At the ML-r²SCAN+rVV10 with HSE06 band edges level, a film of Mg$_3$Sb$_2$(10$\bar{1}$1) on NaLuS$_2$(0001), fit 2 shows a valence band offset of Mg$_3$Sb$_2$ with respect to NaLuS$_2$ of 2.43 eV.
According to ML-r²SCAN+rVV10 with HSE06 band edges, a film of Mg$_2$Ge(111) on ScNiBi(110) has a valence band offset of Mg$_2$Ge with respect to ScNiBi of -0.56 eV.
At the ML-r²SCAN+rVV10 with HSE06 band edges level, a film of Ge$_2$ON$_2$(110) on WSe$_2$(0001), fit 2 shows a valence band offset of Ge$_2$ON$_2$ with respect to WSe$_2$ of -2.08 eV.
According to ML-r²SCAN+rVV10 with HSE06 band edges, a film of NaInS$_2$(10$\bar{1}$1) on BaS(100) has a valence band offset of NaInS$_2$ with respect to BaS of -0.61 eV.
At the ML-r²SCAN+rVV10 with HSE06 band edges level, a film of CaSnF$_6$(01$\bar{1}$2) on AlSe(0001) [R3m], fit 2 shows a valence band offset of CaSnF$_6$ with respect to AlSe of -5.75 eV.
According to ML-r²SCAN+rVV10 with HSE06 band edges, a film of Rb$_2$HgO$_2$(001) on Cu$_3$TaSe$_4$(100) has a valence band offset of Rb$_2$HgO$_2$ with respect to Cu$_3$TaSe$_4$ of -0.08 eV.
According to ML-r²SCAN+rVV10 with HSE06 band edges, a film of GdTaO$_4$(001) on SrO(100) (remark: 4f levels left out) has a valence band offset of GdTaO$_4$ with respect to SrO of -1.28 eV.
At the ML-r²SCAN+rVV10 with HSE06 band edges level, a film of TiP$_2$S$_6$(110) on SrMnO$_3$(100) shows a valence band offset of TiP$_2$S$_6$ with respect to SrMnO$_3$ of 0.30 eV.
At the ML-r²SCAN+rVV10 with HSE06 band edges level, a film of Cu$_2$O(110) on K$_2$O(110) shows a valence band offset of Cu$_2$O with respect to K$_2$O of 0.57 eV.
At the ML-r²SCAN+rVV10 with HSE06 band edges level, a film of cubic GeTe(111) on AgTcO$_4$(001) shows a valence band offset of GeTe with respect to AgTcO$_4$ of 2.55 eV.
According to ML-r²SCAN+rVV10 with HSE06 band edges, Pnma CuSbS2(001) on P63/mmc MoTe2(0001) has a valence band offset of CuSbS$_2$ with respect to MoTe$_2$ of -0.35 eV.
According to ML-r²SCAN+rVV10 with HSE06 band edges, F-43m SiGe(110) on Pnma CsPbBr3(010) has a valence band offset of SiGe with respect to CsPbBr$_3$ of 0.62 eV.
At the ML-r²SCAN+rVV10 with HSE06 band edges level, a film of CdTe(110) on PbF$_4$(001) shows a valence band offset of CdTe with respect to PbF$_4$ of 3.64 eV.
According to ML-r²SCAN+rVV10 with HSE06 band edges, a film of La$_2$O$_2$S(01$\bar{1}$1) on Sr$_3$SiO$_5$(101) has a valence band offset of La$_2$O$_2$S with respect to Sr$_3$SiO$_5$ of 0.54 eV.
At the ML-r²SCAN+rVV10 with HSE06 band edges level, a film of ZnP$_2$(001) on ZnPtF$_6$(01$\bar{1}$2) shows a valence band offset of ZnP$_2$ with respect to ZnPtF$_6$ of 2.58 eV.
According to ML-r²SCAN+rVV10 with HSE06 band edges, a film of La$_2$SiO$_5$(010) on CaSe(100) has a valence band offset of La$_2$SiO$_5$ with respect to CaSe of -2.34 eV.